ML estimates for possibly hypothetical materials (not first-principles results)

ML-r²SCAN run on CsLi3Mn3Tl2S6(001) surface (I-4m2, #119) finished: IP = 2.9 eV
ML-r²SCAN run on Ti2CuAg(111) surface (P4/nmm, #129) finished: energy of oxygen adsorption with the regularized-restored SCAN (r²SCAN) functional = -2.9 eV
ML-r²SCAN run on Ga4InGe6 (I-42m) finished: free-carrier plasma frequency = 3.4 eV
ML-r2SCAN+rVV10 run on ML WSSe (Se side down)/NiTe2 finished: energy per unit area to separate the interface into unrelaxed slabs = 0.3 J/m2